Estimates, from a fitted model

Columns: ML-estimated volume per atom [Å^3]; ML-estimated formation energy [eV/atom]
RbThI5O17 [P21/c, monoclinic] = 16.61, -0.9
Al2NpIr2 [I4/mmm, tetragonal] = 17.52, -0.8
UMnPb [F-43m, cubic] = 22.1, -0.10
Sm6ThMg3Ge7 = 23.5, -0.8
U2LiRbH4N2O6 = 13.25, -1.9
Rb2UP2O9 [Pmmn, orthorhombic] = 16.88, -2.8
Na2U2SiCl2O8 = 17.02, -2.9
UPRh = 17.31, -1.1
H2U2O7 = 13.93, -2.6
Eu0.01Pu0.99 = 20.9, -0.29
AmO3 = 12.63, -2.5
Pa9H20Br5P = 13.42, -0.72
UI2O7H10 = 13.50, -1.3
Th2BAsO8 = 13.17, -3.1
Ba2Ag2US5 = 24.9, -1.6
P4S12U [I41/a, tetragonal] = 25.6, -0.56
La2U2S9 = 22.4, -1.9
Eu2Pa11Os6 = 23.3, -0.32
Th2SbC2 [I4/mmm, tetragonal] = 21.5, -0.72
Rb4U5S17 = 26.3, -1.5
Ag4Th2Te3O15 = 14.02, -1.7